{"formula": "AlF3", "sg": "R-3c", "xc": "ML-r²SCAN+U", "remark": "without LO-TO splitting", "top zone-centre optical mode [cm-1]": 682}
{"formula": "Ba3La2Sb4", "sg": "C2/c", "xc": "ML-r2SCAN", "remark": "without LO-TO splitting", "top zone-centre optical mode [cm-1]": 140}
{"formula": "LiEuSbSe4", "sg": "#40", "xc": "ML-PBEsol+U", "remark": "without LO-TO splitting", "top zone-centre optical mode [cm-1]": 312}
{"formula": "C13H7ClN2O2", "sg": "#2", "xc": "ML-r2SCAN", "remark": "without LO-TO splitting", "top zone-centre optical mode [cm-1]": 3107}
{"formula": "Ca5Sn3", "sg": "P63/mcm", "xc": "ML-r2SCAN", "remark": "without LO-TO splitting", "top zone-centre optical mode [cm-1]": 219}
{"formula": "Na8SnSb4", "sg": "Fd-3m", "xc": "ML-r²SCAN+rVV10", "remark": "without LO-TO splitting", "top zone-centre optical mode [cm-1]": 200}
{"formula": "Zr2TeGeO8", "sg": "I-42m", "xc": "ML-r2SCAN", "remark": "without LO-TO splitting", "top zone-centre optical mode [cm-1]": 774}
{"formula": "Al4SnSb2Se", "sg": "#121", "xc": "ML-r²SCAN+rVV10", "remark": "without LO-TO splitting", "top zone-centre optical mode [cm-1]": 360}
{"formula": "Li5BiO", "sg": "#4", "xc": "ML-r²SCAN+rVV10", "remark": "without LO-TO splitting", "top zone-centre optical mode [cm-1]": 596}
{"formula": "Dy3Lu3Bi2O12", "sg": "#2", "xc": "ML-r2SCAN", "remark": "without LO-TO splitting", "top zone-centre optical mode [cm-1]": 629}
{"formula": "Ca2Sn3O8", "sg": "#12", "xc": "ML-r²SCAN0", "remark": "without LO-TO splitting", "top zone-centre optical mode [cm-1]": 661}
{"formula": "Ba2Sc(OH)6", "sg": "#14", "xc": "ML-r²SCAN+U", "remark": "without LO-TO splitting", "top zone-centre optical mode [cm-1]": 3775}
{"formula": "Ag3SnF7", "sg": "Cm", "xc": "ML-r2SCAN", "remark": "without LO-TO splitting", "top zone-centre optical mode [cm-1]": 553}
{"formula": "CuSe6Cl2", "sg": "#2", "xc": "ML-r²SCAN+rVV10", "remark": "without LO-TO splitting", "top zone-centre optical mode [cm-1]": 316}
{"formula": "BiRhWO6", "sg": "C2/m", "xc": "ML-r²SCAN+U", "remark": "without LO-TO splitting", "top zone-centre optical mode [cm-1]": 824}
{"formula": "Li4Th2Te3S3", "sg": "#85", "xc": "ML-r2SCAN", "remark": "without LO-TO splitting", "top zone-centre optical mode [cm-1]": 413}
{"formula": "Nb2GeMo6PtS8O15", "sg": "#2", "xc": "ML-r²SCAN+U", "remark": "without LO-TO splitting", "top zone-centre optical mode [cm-1]": 819}
{"formula": "Na2TaTiVS10", "sg": "#8", "xc": "ML-r2SCAN", "remark": "without LO-TO splitting", "top zone-centre optical mode [cm-1]": 499}
{"formula": "Cu2MnAlTe4", "sg": "#121", "xc": "ML-r²SCAN+rVV10", "remark": "without LO-TO splitting", "top zone-centre optical mode [cm-1]": 299}
{"formula": "MgMnGe2O6", "sg": "P-3m1", "xc": "ML-r²SCAN+U", "remark": "without LO-TO splitting", "top zone-centre optical mode [cm-1]": 798}
{"formula": "HfIn2", "sg": "#63", "xc": "ML-r2SCAN", "remark": "without LO-TO splitting", "top zone-centre optical mode [cm-1]": 178}
{"formula": "Be2As2Se6", "sg": "#148", "xc": "ML-r²SCAN+rVV10", "remark": "without LO-TO splitting", "top zone-centre optical mode [cm-1]": 484}
{"formula": "Mg2NbNi3Sb3", "sg": "#11", "xc": "ML-r2SCAN", "remark": "without LO-TO splitting", "top zone-centre optical mode [cm-1]": 279}
{"formula": "CaHfTiZn4N6", "sg": "#1", "xc": "ML-r2SCAN", "remark": "without LO-TO splitting", "top zone-centre optical mode [cm-1]": 760}